Compound  Symmetry  Case  Theory  Remark  Result
La8Zr25C12O5  P4mm  -  ML-r²SCAN  -  electron-phonon resistivity at 300 K 65 μΩ·cm
Er3Mg2Pd2Si4  Immm  -  ML-r²SCAN  4f levels left out  estimated band gap 0.00 eV
Tl2SbSe  #123  (221) facet  ML-r²SCAN+rVV10  -  surface energy γ 0.38 J/m²
Ag3SbCl8  #21  -  ML-r²SCAN  -  high-frequency dielectric constant ε_∞ (r2SCAN) 4.34
amorphous SiO2/HfO2 with an oxide layer of 75% Bi and 25% Sr  -  -  ML-r²SCAN  a learned potential made the glass; this method failed a lab check; the HfO2 is largely crystalline  threshold voltage shift -0.902 V
Ca2(O2)Cl2  P-3m1  -  ML-HSE06, on the structure from r²SCAN+U  -  HSE06 electronic dielectric constant 2.71
Sr4Ni3Au2O10  #41  -  ML-r²SCAN+U  -  estimated band gap 1.03 eV
TiMoC2  #194  (0001) facet  ML-r²SCAN  -  work function φ 3.30 eV